ML estimates for materials that may not exist:

We ran an ML model of a dielectric-dependent hybrid + spin-orbit coupling on PbHf0.25Ti0.75O3/BaZrO3 on BiAl0.25Sc0.75O3(001) (remark: this method failed a lab check) and found that its valence band offset of PbHf₀.₂₅Ti₀.₇₅O₃ with respect to BaZrO₃ is 1.3 eV. We ran ML-GW (G₀W₀@r²SCAN) on skutterudite IrAs₃ and found that its estimated VBM–CBM gap is 0.8 eV. When Fm-3m Ag(111) on R-3c Ga2O3(0001) is calculated with ML-r²SCAN+rVV10 (remark: this method failed a lab check), the interface separation energy is 1.1 J/m^2. When AgGeO(AsO₄) [C2/c] is calculated with ML-r2SCAN meta-GGA, the total (electronic + ionic) dielectric constant is 11. When a-In₃₀Na₁₁Te₁₃Se₄₆ (at.%) is calculated with ML-r²SCAN+rVV10 (remark: a learned potential made the glass), the elastic modulus is 30 GPa. When a-(SiO₂)₀.₉₈₅(Y₂O₃)₀.₀₁₅ is calculated with ML-r2SCAN meta-GGA (remark: a learned potential made the glass), the formation energy is -2.9 eV atom⁻¹. When O diffusion via vacancies in NiIn₂O₄ [C2/c] (ion charge: -2, path: the easiest) is calculated with ML-r²SCAN on a learned potential's paths, the activation barrier for hopping is 0.9 eV. When O diffusion via vacancies in Mn₅O₈ [P6₃mc] (ion charge: 2, path: the easiest) is calculated with ML-HSE06 on a learned potential's paths, the activation barrier for hopping is 0.9 eV.